According to an ML model of a dielectric-dependent hybrid with spin–orbit coupling, the junction between β-AlGaO₃ and β-Ga₂O₃, (010) orientation, at the in-plane lattice constant of β-Al₀.₅In₀.₅GaO₃ (remark: this method failed a lab check) has a valence band offset Ev(first layer) − Ev(second layer) of -0.02 eV.